Rough figures, taken from calculations and perturbed at random.

The partition energy in In0.5Al0.5As relative to In0.5Ga0.5As for an interstitial chlorine atom at the interface of In0.5Al0.5As grown on (001)-oriented In0.5Ga0.5As (1.44×10¹⁴ per cm²), according to approximate HSE, is about -0.12 eV.
The E_m in the (0 0 1) plane that approximate r²SCAN assigns to migration of the Zr interstitial in ordered zincblende As2GaIn (P-4m2, charge state +2) is 0.84 eV.
Turning to migration of the He interstitial in zincblende zinc selenide (F-43m, charge state 0), the approximate HSE migration barrier for 3D diffusion amounts to about 0.56 eV.
In this work, the E_a for diffusion for vacancy-mediated W diffusion on the Co sublattice in hcp cobalt (P63/mmc) at the approximate r²SCAN level is 2.81 eV.
The predicted highest saddle-point energy for solute jumps for Ti migration by the vacancy mechanism in GaAs (F-43m, zinc-blende, on Ga's site, paired with a vacancy of Ga, charge -2), using approximate HSE, is about 0.5 eV.
Checked the approximate r²SCAN [0 0 1] migration barrier for migration of the Be interstitial in rutile germania (P42/mnm, charge state +2) and got 0.9 eV.
For Zn in place of Ge or Si at the interface of Si0.5Ge0.5 on Ge(001) (1.55×10¹⁴ per cm²) (remark: the alloy is an ordered stand-in), we find the approximate HSE interface segregation energy with respect to a bulk-like site in Si0.5Ge0.5 to be about -0.3 eV.
[approximate r²SCAN] The transition level (+4/0) above E_v for C at the N position adjacent to Ca at the Al position in wurtzite aluminum nitride (P63mc) (remark: C_N–Ca_Al(+4) may not be converged) is 0.9 eV.
If approximate HSE is used for Hf at the In position adjacent to Li at the Zn position in IGZO (P2/m, an ordered alloy), the resulting E_bind (isolated defects minus complex) for E_F at midgap is about 0.63 eV.
[approximate HSE] The metastable double donor level (+2/+1) below E_c for N at the O position adjacent to Y at the Zr position in m-zirconium dioxide is 3.77 eV.
With exchange and correlation described by approximate HSE, the interface segregation energy with respect to a bulk-like site in GaAs for C in place of As at the interface of Al0.5Ga0.5As on GaAs(001) (1.56×10¹⁴ per cm²) is -0.24 eV.
The approximate PBE0 prediction for the E_bind (isolated defects minus complex) for Zr_Ga⁺¹ + O_i⁺¹ -> (Zr_Ga-O_i)⁺² of Zr at the Ga position adjacent to interstitial O in β-gallium(III) oxide (C2/m) is about -0.36 eV.
For Ge at the Y position adjacent to Si at the Y position in bixbyite yttria, the E_bind (isolated defects minus complex) for Ge_Y⁻¹ + Si_Y⁺¹ -> (Ge_Y-Si_Y)⁰ at the approximate PBE0 level of theory is 1.3 eV.
With the approximate HSE functional, the E_bind (isolated defects minus complex) for Cl_Se⁺¹ + V_Zn⁻² -> (Cl_Se-V_Zn)⁻¹ for Cl at the Se position adjacent to a Zn-site vacancy in zincblende zinc selenide works out to 1.55 eV.
Turning to As at a substitutional site adjacent to N in an interstitial position in silicon-I, the approximate HSE E_bind (isolated defects minus complex) for neutral pair from neutral constituents amounts to 0.8 eV.
This section concerns substitutional N on the As or P site at the In0.5Ga0.5P/GaAs(001) heterointerface (1.56×10¹⁴ per cm²), whose interface segregation energy with respect to a bulk-like site in In0.5Ga0.5P in approximate HSE is about 0.00 eV.
With approximate r²SCAN, the metastable acceptor level (0/-1) above E_v for Ge at the La position adjacent to a La-site vacancy in hexagonal lanthana (P-3m1) (remark: the host may rearrange around Ge_La–v_La(0); Ge_La–v_La can rearrange into a lower defect) is about 0.91 eV.
The approximate r²SCAN data give the highest saddle-point energy for solute jumps for vacancy-mediated Pd diffusion on the Pt sublattice in fcc platinum (Fm-3m) as about 1.47 eV.
